At the ML-r2SCAN+rVV10 level, the Re (0001) (P6<sub>3</sub>/mmc)/ZnO (11-20) (P6<sub>3</sub>mc) interface (remark: this method failed a lab check) shows a work per unit area to separate the interface into two free surfaces of 2.12 J/m². At the ML-r2SCAN+rVV10 level, the SrBi<sub>2</sub>O<sub>4</sub> (100) (C2/m)/NaTmS<sub>2</sub> (10-14) (R-3m) interface, coincidence cell 2 (remark: this method failed a lab check) shows a work per unit area to separate the interface into two free surfaces of 0.41 J/m². According to ML-r2SCAN+rVV10, the Ag (100) (Fm-3m)/La<sub>2</sub>Zr<sub>2</sub>O<sub>7</sub> (110) (Fd-3m) interface (remark: this method failed a lab check) has a work per unit area to separate the interface into two free surfaces of 0.59 J/m². According to ML-r2SCAN+rVV10, the V<sub>2</sub>O<sub>5</sub> (001) (P2<sub>1</sub>/m)/SrHBr (001) (P4/nmm) interface (remark: this method failed a lab check) has a work per unit area to separate the interface into two free surfaces of 0.26 J/m². At the ML-r2SCAN+rVV10 level, the Ca<sub>2</sub>SnO<sub>4</sub> (010) (Pbam)/TiSi (110) (Pnma) interface (remark: this method failed a lab check) shows a work per unit area to separate the interface into two free surfaces of 2.49 J/m². According to ML-r2SCAN+rVV10, the Ni<sub>2</sub>B (211) (I4/mcm)/Bi<sub>4</sub>Si<sub>3</sub>O<sub>12</sub> (110) (I-43d) interface (remark: this method failed a lab check) has a work per unit area to separate the interface into two free surfaces of 1.31 J/m². At the ML-r2SCAN+rVV10 level, R-3m Ba3As2O8(0001) on Fd-3m Ge(100) (remark: this method failed a lab check) shows a work per unit area to separate the interface into two free surfaces of 0.42 J/m². According to ML-r2SCAN+rVV10, P-4m2 InGaAs2(100) [zincblende (110)] on I41/a BaWO4(001) (remark: this method failed a lab check) has a work per unit area to separate the interface into two free surfaces of 0.53 J/m².